Estimates for ideal, clean interfaces

We ran ML-predicted r2SCAN+rVV10 on Fm-3m ZrO2(110) on I-42m NiSi3P4(102) and found that its work of separation W_sep is 1.79 J/m². When Fm-3m DyH2(111) on Cmcm Pd3S(110) is calculated with ML-predicted r2SCAN+rVV10, the work of separation W_sep is 2.81 J/m². We ran ML-predicted r2SCAN+rVV10 on R3m InSe(0001) on P63/mmc K3Sb(0001) and found that its work of separation W_sep is 0.34 J/m². We ran ML-predicted r2SCAN+rVV10 on HfW2 (111) deposited on Mo (111) and found that its work of separation W_sep is 5.34 J/m².